Crystal	Functional	Remark	Average cation coordination number
Ba16.5Mg10.6Si10.6Ti4.7O57.6 glass	ML-r2SCAN+rVV10	a learned potential made the glass	5.6
Hf23La7.1Al5.3O64.6 glass	ML-r2SCAN+rVV10	a learned potential made the glass	6.2
Hf23.1Y4.8Si4.5La2.1O65.5 glass	ML-r2SCAN+rVV10	a learned potential made the glass	6.1
amorphous Ca74B16Al10 oxide	ML-r2SCAN+rVV10	a learned potential made the glass	5.2
amorphous Si39La31B30 oxide	ML-r2SCAN+rVV10	a learned potential made the glass	4.8
Lu15.9Ge11La11O62.2 glass	ML-r2SCAN+rVV10	a learned potential made the glass	5.8
B26.6Si7.2Pb6O60.2 glass	ML-r2SCAN+rVV10	a learned potential made the glass	3.7
amorphous Ga41Ge29In30 oxide	ML-r2SCAN+rVV10	a learned potential made the glass	4.9
Si14.4B10.9Zr9.8O64.9 glass	ML-r2SCAN+rVV10	a learned potential made the glass	4.2
amorphous Mg53La47 oxynitride with 39% N	ML-r2SCAN+rVV10	a learned potential made the glass	5.0
Si15.5Sr8.1Hf8.1Al5.2O63.1 glass	ML-r2SCAN+rVV10	a learned potential made the glass	5.1
Al33.3Li7.7Si1.7O57.3 glass	ML-r2SCAN+rVV10	a learned potential made the glass	4.3
La38.7Zr2O53.3N5.9 glass	ML-r2SCAN+rVV10	a learned potential made the glass	6.0
(WO3)0.82(TeO2)0.18 glass	ML-r2SCAN+rVV10	a learned potential made the glass	5.0
Hf12.6Ti11Ta5Al4.7O66.7 glass	ML-r2SCAN+rVV10	a learned potential made the glass	5.8
amorphous Ti47Ni30Y23 oxynitride with 13% N	ML-r2SCAN+rVV10	a learned potential made the glass	5.6
In29.4Te4.6Si4.2O61.8 glass	ML-r2SCAN+rVV10	a learned potential made the glass	5.3
amorphous In54Sn29Ga13Zn4 oxide	ML-r2SCAN+rVV10	a learned potential made the glass	5.6
amorphous Al72Si18Ta10 oxide	ML-r2SCAN+rVV10	a learned potential made the glass	4.6
Si28.4Nb5.5Zr5.1O22N39.1 glass	ML-r2SCAN+rVV10	a learned potential made the glass	4.4
Zr17.6Nb8.3Hf6.1O68.1 glass	ML-r2SCAN+rVV10	a learned potential made the glass	6.4
La18.1B8.5Zr6.9Al5O61.4 glass	ML-r2SCAN+rVV10	a learned potential made the glass	5.8
Si22Y20.3O24.2N33.5 glass	ML-r2SCAN+rVV10	a learned potential made the glass	5.1
Ge24.7Sn8.7O66.7 glass	ML-r2SCAN+rVV10	a learned potential made the glass	4.6